Estimated by a model fitted to DFT

compound, method, remark, ideal work of separation (W_sep) [J/m2]
Pm-3m TbZn(110) on Pm-3m Sr3SnO(110), ML-r2SCAN+rVV10, -, 1.25
ThP(100) [Fm-3m] on top of AlAs(110) [F-43m], ML-r2SCAN+rVV10, this method failed a lab check: work of separation, 0.85